(101̄0) AgS₃Y₂ surface in P6₃/mmc
functional: ML-r2SCAN meta-GGA
vacuum work function: 3.6 eV

Mo₃Mg electrode on Al₂O₃
functional: ML-r2SCAN meta-GGA
remark: a learned potential made the glass; this method failed a lab check
effective work function: 3.5 eV

interface of Y₀.₅Bi₀.₅ScO₃ with PbSnO₃ grown on PbSnO₃(001)
functional: an ML model of a dielectric-dependent hybrid+SOC
remark: this method failed a lab check
valence band offset (Y₀.₅Bi₀.₅ScO₃ relative to PbSnO₃): 0.1 eV

O₆SrTeTi in P3̄1c
functional: ML-r2SCAN meta-GGA
effective mass of holes: 6 mₑ

interface of β-Al₁.₂₅Ga₀.₇₅O₃ with β-Al₀.₂₅In₀.₂₅Ga₁.₅O₃ grown on β-Al₁.₅Ga₀.₅O₃(010)
functional: an ML model of a dielectric-dependent hybrid+SOC
remark: this method failed a lab check
conduction band offset (β-Al₀.₂₅In₀.₂₅Ga₁.₅O₃ relative to β-Al₁.₂₅Ga₀.₇₅O₃): -1.5 eV

Al₄W₃ in Ia3̄d
functional: ML-r2SCAN meta-GGA
modulus of elasticity in shear: 86 GPa

In₅K in P6/mmm
functional: ML-r2SCAN meta-GGA
electron-phonon resistivity at 300 K: 35 micro-ohm cm

1L ZrS₃ on a NbS₂ electrode
functional: ML-r²SCAN+rVV10 with HSE06 band edges
remark: this method failed a lab check
electron Schottky barrier: 1.5 eV

SnAsTe in Pnma, As and Te on each other's sites, charge: 0
functional: ML-r²SCAN+rVV10
formation energy of a pair of neighbouring anti-site defects: 0.4 eV

1L α-In₂Se₃ (octahedral In down) on a VN(100) electrode
functional: ML-r²SCAN+rVV10
work of adhesion W_adh for rigid separation: 0.8 J m⁻²

a-TiAlNb (atomic ratio Ti:Al:Nb = 48:28:24)
functional: ML-r2SCAN meta-GGA
remark: a learned potential made the glass
formation energy per atom: -0.1 eV/atom

IrSn on AlN(0001)
functional: ML-r2SCAN meta-GGA
interface energy per unit area: 2.1 J m⁻²

BaCdMgSb₂ in Pnma
functional: an ML model of an optimally tuned hybrid with spin-orbit coupling
estimated band gap: 0.8 eV

HfPb electrode on ZrO₂
functional: ML-r2SCAN meta-GGA
remark: a learned potential made the glass; this method failed a lab check
effective work function: 3.7 eV

PdGa₅ on 4H-SiC(0001)
functional: ML-r²SCAN with HSE06 band edges
remark: this method failed a lab check
electron Schottky barrier: 1.5 eV

Pnma Co2Si(101) on P42/mnm SnO2(110)
functional: ML-r²SCAN+rVV10 with HSE06 band edges
remark: this method failed a lab check
electron Schottky barrier: -0.2 eV